| Compound | Space group | Theory | Result |
|---|---|---|---|
| MoAlO4 | P2_1/c, #14 | ML-PBEsol+U | total infrared intensity 8754 km/mol |
| orthorhombic Sr2Ge(100)/orthorhombic Sr2Si(100) junction, fit 2 | - | ML-r2SCAN+rVV10 | interfacial dipole shift 0.22 eV |
| C8H17BrF2N3O2P | P-1, #2 | ML-r2SCAN+rVV10 shifted to the HSE06 gap | long-wavelength refractive index 1.63 |
| Sr3O2Cl2 | P2_1/c, #14 | ML-HSE06 hybrid DFT | predicted electronic band gap Eg with SOC included 4.72 eV |
| Cu6Ga3Zr2C | R3m, #160 | ML-r2SCAN meta-GGA | total magnetic moment per atom 0.000 μB per atom |
| Ba3Sr6As33Pt5 | C2/m, #12 | ML-r2SCAN meta-GGA | volume per atom 25.1 Å³ per atom |
| Ca4HPdN3 | C2/m, #12 | ML-r2SCAN meta-GGA | vibrational free energy at 298 K 33 meV per atom |
| Sb4TeS5 | Pmn2_1, #31 | ML-HSE06 hybrid DFT | optical reflectivity at photon energies below Eg 0.322 |